1. Zr2LaF11 [Ibam, orthorhombic]: ML-HSE06 refractive index n 1.488
2. C12H14Tc2O3Mo3 [P-1, triclinic]: ML-r2SCAN with spin–orbit coupling r2SCAN band gap with spin-orbit coupling 1.56 eV